Approximate values from a learned model for materials that may not exist (not first-principles results).

ML-r²SCAN run on Mg2S4Sn (space group I-42m) finished: electron mass (in the ab plane) = 0.53 m_e